Summary
VSiAs
ML-estimated volume resistivity: 47.4 μΩ·cm

Summary
NbTaZrNiC4
ML-estimated volume resistivity: 77 μΩ·cm

Summary
Au2Pd2Yb
ML-estimated volume resistivity: 28.0 μΩ·cm